Formula & Space group & Case & Theory & Remark & Result \\
\hline
Cl$_{18}$KLuNb$_{6}$ & C2/c, no. 15 & - & ML-DFT (r2SCAN) & - & mean electron mass 19.1 m_e \\
BaClF & P4/nmm & - & ML-r2SCAN+D4 & - & bulk modulus 47.6 GPa \\
Ag$_{2}$Mg$_{6}$Y & P4/mmm, no. 123 & (001) face & ML-DFT (r2SCAN) & - & work function 3.43 eV \\
Mn$_{8}$Sb$_{4}$Tm$_{3}$ & Fm$\bar{3}$m, no. 225 & - & ML-DFT (r2SCAN) & - & energy of formation -0.42 eV/atom \\
junction between potassium niobate and LaSc$_{0.5}$Al$_{0.5}$O$_{3}$ grown on LaAlO$_{3}$(001) & - & - & an ML model of a dielectric-dependent hybrid + spin-orbit coupling & this method failed a lab check & hole barrier from the first layer into the second -0.05 eV \\
largely disordered PtMn gate on amorphous alumina & - & - & ML-DFT (r2SCAN) & a learned potential made the glass & unrelaxed work of separation 2.01 J/m² \\
FrS$_{4}$Sb$_{2}$ & P$\bar{1}$, no. 2 & S on the Fr site (SFr), growth conditions most conducive to defect formation & ML-r2SCAN with HSE06 band edges & further charges may be stable & formation energy with Fermi level in mid gap 0.88 eV \\
AsBeCaGaSi & P3m1, no. 156 & - & ML-DFT (r2SCAN) & - & shear modulus 49 GPa \\